Compound; Space group; Functional; Mean linear thermal expansion at 300 K by r2SCAN [10⁻⁶/K]
BeNbHO₄; R-3, no. 148; ML-r²SCAN, quasi-harmonic to first order; 5.0